Estimates, from a fitted model

For each compound: ML-estimated band gap [eV]; ML-estimated point of fusion [K]; ML-estimated dielectric constant ε_∞; ML-estimated enthalpy of formation ΔH_f [eV atom⁻¹]; ML-estimated rigidity modulus [GPa]
AgRb2Br2I | 3.35 730 3.1 -1.43 6.8
Se0.75S0.25 | 1.97 461 7.5 -0.01 9
Bi2Te1.88Se1.12 | 0.26 899 27 -0.21 19
strontium barium lead oxide (Sr1.7Ba0.3PbO4) (space group Pbam, #55) | 1.90 1760 4.4 -2.32 48
Ag7P3Se11 | 1.72 813 7.5 -0.17 12
AlTi3CsAs6Se17 | 0.93 886 10 -0.66 13
BiYSe2O | 0.75 1435 16 -1.75 29
SbTeOs0.98Ru0.02 | 0.34 1587 17 -0.16 80
holmium zirconium oxide (Ho2Zr2O7) | 4.81 2556 4.2 -3.84 90
CCl3.98Br0.02 | 5.66 207 2.8 -0.34 4.0
rubidium indium silver bromide (Rb2InAgBr6) | 2.41 780 3.7 -1.35 9
Ba8In10B12O41 | 3.67 1650 3.2 -2.63 35
Mo0.8S3W0.2 (space group P21/c, #14) | 1.64 902 7.5 -0.57 15
Bi2OTe2 | 0.34 903 24 -0.51 19
AlCr5NiBiS9 | 0.83 1471 11 -0.86 42
Zn2MgTe6Sb2 | 0.83 908 14 -0.41 17
Ca2AsPSe5 | 1.83 1057 6.6 -1.05 17
rhodium iridium sulfide (Rh0.75Ir0.25S2) (space group Pa-3, #205) | 0.68 1478 15 -0.52 50
TbNbPb2O6 | 3.02 1692 5.8 -2.48 49
gadolinium iron gallium oxide (GdFe3Ga4O12) | 2.31 1634 4.9 -2.22 80
lithium nickel titanium oxide (Li1.56Ni0.85Ti7.15O16) | 2.70 1739 4.8 -3.06 67
SiSO | 5.57 1182 3.2 -1.97 22
Ga0.3B0.7N | 5.32 1673 4.5 -1.04 180
lithium manganese tin oxide (Li2MnSn3O8) | 2.74 1678 3.7 -2.06 61